At the ML-r²SCAN level, VZn2AcO6 (space group Pnma) (remark: without LO-TO splitting) shows a highest zone-center phonon frequency of 866 cm⁻¹.
At the ML-r²SCAN level, ZrK2Rb2Po4 (space group I41/acd) (remark: without LO-TO splitting) shows a highest zone-center phonon frequency of 207 cm⁻¹.